About these data: all values are estimated by a machine-learned model of the named method and are neither calculated nor measured. Some random noise has been added.

We consider In substituting for Si at the junction of Sr5Ge3 (relaxed from COD 8101451) and Si(110) (remark: an idealized interface), for which the ML-r²SCAN segregation energy (final minus initial energy as the dopant leaves the semiconductor interior for the best interface site) is about -1.7 eV.
The short answer is that the ML-r²SCAN segregation energy (energy change on moving the dopant from inside the semiconductor to its most stable interface site) for the Al2Hf2O7/Si(001) heterointerface hosting substitutional Sb (remark: an idealized interface; a learned potential made the glass) is -0.48 eV.
The short answer is that the ML-r²SCAN segregation energy for an interface between Y0.8Al0.2O1.5 and Si(001) containing the Cu interstitial (remark: an idealized interface; a learned potential made the glass) is -0.6 eV.
For a system consisting of one Ag atom in an interstitial position at the interface that SiGe(001) forms with MoIr (remark: an idealized interface), the ML-r²SCAN energy of segregation (dopant at the optimal interface site minus dopant in the semiconductor) is about -2.3 eV.
With ML-r²SCAN, the interfacial dopant segregation energy for the In0.9P0.1O1.6/Si(001) heterointerface hosting one O atom in an interstitial position (remark: an idealized interface; a learned potential made the glass) is -1.1 eV.
Entry for an interstitial Zr atom at the Si(001) face beneath a layer of ScGe (remark: an idealized interface): ML-r²SCAN minimum segregation energy (interface minus semiconductor interior, at the most favourable site) = about -3.27 eV.
Q: What is the ML-r²SCAN segregation energy (best interface site versus semiconductor bulk, negative values favour pile-up) for the Cu (fcc)/Si(110) heterointerface hosting a single B atom replacing Si (remark: an idealized interface)? A: -0.7 eV.
Next is S substituting for Si at the Si(110) face beneath a layer of GdSi (remark: an idealized interface), where ML-r²SCAN puts the interfacial segregation energy at -4.5 eV.
Estimated interface segregation energy (referenced to the dopant inside the semiconductor, negative if the best interface site attracts it) for an interface between TiAl (L10) and Si(111) containing an extra Ni atom between lattice sites (remark: an idealized interface) (ML-r²SCAN): -1.6 eV.
